We used a machine-learned model to estimate what the named method would give for every value below; these are not calculations or measurements. Some random noise has been added.

The short answer is that the surrogate HSE06 defect-pair binding energy (all species neutral, positive for attraction) for S at an interstitial site as a nearest neighbour of Sc on the Zr sublattice in Hf0.5Zr0.5O2 in hafnia's polar orthorhombic form, with Hf and Zr in alternate (001) planes is 1.34 eV.
Note that the surrogate HSE06 pair binding energy for a single Hf interstitial immediately neighbouring S at an interstitial site in germanium (remark: all defects neutral) is 1.5 eV.
Evaluating the pair dissociation energy (energy needed to split the neutral pair into isolated neutral defects) for the 1NN complex of substitutional Pt on the Al site with the Cl_N substitutional defect in AlN with surrogate HSE06 gives about 2.5 eV.
For Ag(111) on Zr-ended ZrB2(0001) (aluminium diboride structure) with O at 6.6 atoms per nm² trapped beneath the film (remark: this method has passed no lab check, and failed one on pairs that react), the relaxed work of separation (cost per unit area of detaching the film, with the impurity on the more favourable face) at the surrogate r2SCAN+rVV10 level of theory is 1.7 J/m².
In the case of Cu(111) deposited over a sheet density of 2.5e14 Cr atoms per cm² on tugarinovite-type MoO2(010) (remark: not checked against measurements), the relaxed separation work (lower of the values for leaving the impurity on the film or on the substrate) from surrogate r2SCAN is 0.71 J/m2.
For an interface holding N at 3.5 atoms per nm² between Pt(111) and Ti-ended Ti2AlC(0001) (211 MAX structure) (remark: this method has passed no lab check, and failed one on pairs that react), surrogate r2SCAN+rVV10 gives the work of adhesion (energy per area to part the interface into relaxed surfaces, leaving the impurity where the energy is lower) as 4.46 J/m².
For the binding energy (separated minus paired, all defects neutral) for the nearest-neighbour pair of the Ta_Ga substitutional defect and the S_P substitutional defect in GaP, the surrogate HSE06 value is 0.7 eV.
For a system consisting of substitutional Re on the B site as a nearest neighbour of one Zr atom in place of a host B atom in bulk hexagonal BN, the surrogate HSE06 defect binding energy (pair and separate parts all uncharged, positive means bound) is 0.9 eV.
